Provenance: each value below was estimated by a machine-learned model emulating the named method, and none was calculated or measured. Some random noise has been added.

For the cumulative binding energy for a vacancy whose nearest neighbours include one Ga and two N in diamond-cubic Ge (Fd-3m) (remark: all defects neutral), the ML-estimated HSE06 value is 3.8 eV.
The value we adopt for the ML-estimated HSE06 binding energy (positive if they attract) (between neutral defects) of Br at the Ge position adjacent to Li at the Ge position in zinc-blende Si$_{0.5}$Ge$_{0.5}$ (ordered alloy) is about 3.7 eV.
Question: For a boron substitutional on germanium paired with a rhenium substitutional on germanium in zinc-blende Si₀.₅Ge₀.₅ (alloy in an ordered configuration), what is the association energy (positive if bound) for neutral defects in ML-estimated HSE06? Answer: 0.0 eV.
In the case of Co on Si's site next to interstitial Fe in zinc-blende SiGe (F-43m, an ordered alloy), the binding energy (positive if they attract) (between neutral defects) from ML-estimated HSE06 is about 1.7 eV.
Based on ML-estimated HSE06, the overall binding energy for the vacancy-dopant cluster SIn3V in Si (remark: all defects neutral) is estimated at about 7.84 eV.
At the ML-estimated HSE06 level, the association energy (positive if bound) for neutral pair from neutral constituents for a defect pair of Zr at a substitutional site and W at a substitutional site in Si is about 2.3 eV.
